* monoclinic Ra₄Te₃S (#13): ML-r2SCAN and r2SCAN+rVV10 high-frequency dielectric constant 4.95
* Si2H3CsN8O2 (P-1): ML-HSE06 high-frequency dielectric constant 2.60
* tetragonal antimony trichloride difluoride (#82): ML-r2SCAN+rVV10 and HSE06 high-frequency dielectric constant 2.61
* NbVCd2O7 (R3c): ML-HSE06 high-frequency dielectric constant 4.34
* Sn2Al4Si5O18 (P1): ML-HSE06 high-frequency dielectric constant 2.76
* orthorhombic rubidium iodate (#31): ML-r2SCAN high-frequency dielectric constant ε∞ (r2SCAN) 3.19
* rhombohedral Mg₅Sc₆Ge₂Bi₃O₂₄ (#146): ML-r2SCAN high-frequency dielectric constant ε∞ (r2SCAN) 4.84
* KYb2ScWSe2O12 (P63mc): ML-HSE06 high-frequency dielectric constant 3.44
* Sr2CePtO6 (Cm): ML-HSE06 high-frequency dielectric constant 4.99
* cubic PbSc₂S₄ (#227): ML-r2SCAN and PBEsol+U high-frequency dielectric constant 8.5
* monoclinic CaCoF₅ (#15): ML-r2SCAN+U and HSE06 high-frequency dielectric constant 2.25
* Ra3NpO6 (C2/m): ML-r2SCAN+U and HSE06 high-frequency dielectric constant 3.81
* monoclinic ZnBe₂Se₃ (#5): ML-PBEsol+U, on the structure from r2SCAN+rVV10 high-frequency dielectric constant 6.31
* monoclinic LiFeMoO₄Cl (#11): ML-r2SCAN+U and HSE06 high-frequency dielectric constant 3.45
* Tm₂MgSe₄ spinel: ML-r2SCAN and r2SCAN+rVV10 high-frequency dielectric constant 5.69
* triclinic Dy₃Sc₂Ga₃O₁₂ (#1): ML-r2SCANh high-frequency dielectric constant 3.91
* SrLi2GeS4 (I-42m): ML-r2SCAN high-frequency dielectric constant ε∞ (r2SCAN) 4.52
* cubic cesium cadmium fluoride (#221): ML-HSE06 high-frequency dielectric constant 2.40
* orthorhombic Hf₆Sc₄Mo₂H₃N₁₅ (#24): ML-r2SCAN high-frequency dielectric constant ε∞ (r2SCAN) 9.9
* orthorhombic TlCaPSe₄ (#62): ML-HSE06 high-frequency dielectric constant 5.98
* LaAgTeSe (P2/m): ML-HSE06 high-frequency dielectric constant 8.3
* monoclinic LiBa₃Si₂N₅ (#15): ML-r2SCAN high-frequency dielectric constant ε∞ (r2SCAN) 5.30
* triclinic Hf₃SnO₈ (#1): ML-r2SCAN high-frequency dielectric constant 4.50
* triclinic Nd₄C₃O₄ (#2): ML-HSE06 high-frequency dielectric constant 5.23
* tetragonal AgZn₂AlSe₄ (#82): ML-r2SCANh high-frequency dielectric constant 6.03
* monoclinic Ba₂Ca₆La₃Pa₃Se₂S₂₀ (#11): ML-HSE06 high-frequency dielectric constant 5.81
* tetragonal Ta₃VZn₆O₁₆ (#120): ML-r2SCAN+U and HSE06 high-frequency dielectric constant 4.16
* hexagonal potassium arsenide (#194): ML-r2SCAN high-frequency dielectric constant 6.33
* Sr2Bi2MgTi3O12 (C2): ML-HSE06 high-frequency dielectric constant 4.71
* monoclinic SrCoSbO₅ (#15): ML-HSE06 high-frequency dielectric constant 4.04
* monoclinic Cs₇Er₂Ti₃CuS₁₃ (#12): ML-r2SCAN high-frequency dielectric constant 4.48
* NaLiSe (Pnma): ML-r2SCAN high-frequency dielectric constant ε∞ (r2SCAN) 4.06